None of the values below was calculated or measured; each is a machine-learned estimate of what the named method would yield. Some random noise has been added.

Q: What is the ML-predicted r2SCAN+rVV10 relaxed separation energy per unit area for the Rh(111)/Si-ended La2SiO5(010) (X1 oxyorthosilicate structure) stack with N at 1/3 monolayer coverage between the layers (remark: this method failed a lab check: a work of adhesion's change between two substrates)? A: about 1.1 J/m2.
Applied to Ta(110)/bixbyite-type In2O3(110) with a sheet density of 1.4e15 B atoms per cm² between film and substrate (remark: this method failed a lab check: a work of adhesion's change between two substrates), ML-predicted r2SCAN+rVV10 gives the work of separation as 2.03 J/m2.
We report the ML-predicted r2SCAN relaxed work of separation (cost per unit area of detaching the film, with the impurity on the more favourable face) for Ca(111) on ScB2(10-11) (aluminium diboride structure) with 4.0e14 atoms/cm² of Ti trapped beneath the film (remark: not checked against measurements) as about 1.4 J/m².
Result for a film of Al(001) on orthorhombic perovskite-type LaScO3(100) with Cl at a dose of 7.7e14 cm^-2 at the interface (remark: not checked against measurements), ML-predicted r2SCAN level, relaxed separation work: 1.07 J/m².
With the ML-predicted r2SCAN functional, the impurity-modified work of separation for the interface between Sr(111) and anti-CdI2-type Ta2C(01-11) containing a sheet density of 8.6e14 Cr atoms per cm² (remark: not checked against measurements) works out to 1.97 J/m².
